Surrogate-model predictions

At the ML-estimated HSE06 level, an extra Cu atom between lattice sites in the first coordination shell of substitutional Na on the Ga site in wurtzite GaN shows a binding energy (Fermi level at mid-gap) of 1.77 eV.